P4/mbm Ta3B2(100) on Pm-3m Ca3SnO(110) by ML-r2SCAN+rVV10 with HSE06 band edges (remark: this method failed a lab check) -> electron barrier height 0.42 eV
Ca3B2N4 (space group Pnnm, no. 58), interstitial calcium by ML-HSE (remark: further charges may be stable) -> ε(+/0) − E_v 3.45 eV
amorphous SiO2/HfO2 with a mixed-oxide dipole layer (75% Rb, 25% In) by ML-r²SCAN (remark: a learned potential made the glass; this method failed a lab check; the HfO2 is largely crystalline) -> threshold voltage shift -1.706 V
Sr2Pd3AuAl4 (space group P-4m2, no. 115) by ML-r²SCAN -> intraband plasma frequency 4.88 eV
WIr3/GaN(10-10) by ML-r2SCAN with HSE06 band edges (remark: this method failed a lab check) -> electron barrier height 1.23 eV
Tm2CdO2Cl4 (space group P-4m2), Br on O's site, in the growth that favours it most by ML-r2SCAN with HSE06 band edges (remark: further charges may be stable) -> formation energy ΔE_f with the Fermi level at the center of the bandgap 1.44 eV
KP2IBr4F10 (space group Pbcm, no. 57) by ML-r2SCAN+rVV10 -> conduction-band effective mass 7.3 m_0
AgCuB2S4 (space group P1, no. 1), (01-1) face by ML-r²SCAN -> surface formation energy 0.29 J/m²